formula  symmetry  functional  εs
Li5AlO4  Pbca  ML-r²SCAN, with HSE06's ε∞  7
BaGeSe₂  R-3m  ML-DFT (r2SCAN)  97
Lu2Nb6SiO20  C2  ML-DFT (r2SCAN)  34
Sr₅La₆Sc₄O₂₀  Cm  ML-DFT (r2SCAN)  30
NaInAs₂O₇  C2/c  ML-r²SCAN+U and HSE06  8
CaZn(SO₄)₂  R-3  ML-DFT (r2SCAN)  11
CaNd₂ZnO₅  Pnma  ML-r²SCAN and HSE06  22
Ba₆Sr₂Ni₅Mo₃O₂₂  P1  ML-PBEsol+U  25
Pt(SeO₄)₂  C2/m  ML-r²SCAN and r²SCAN+rVV10  6.3
Al2Ga2Pt2O9  P-31m  ML-r²SCANh  12
K₃SiTe₃  C2/m  ML-r²SCAN and r²SCAN+rVV10  8
SrNiAl4O8  P21  ML-DFT (r2SCAN)  10